Machine-learning estimates, not calculations

Formula; Theory; Remark; Work of separation [J/m²]
Fm-3m Ni(111) on R-3m RbLuO2(0001); estimated r²SCAN+rVV10; this method failed a lab check: work of separation; 0.57
film of tetragonal Fe2B (211) on antifluorite Li2O (111); estimated r²SCAN+rVV10; this method failed a lab check: work of separation; 0.91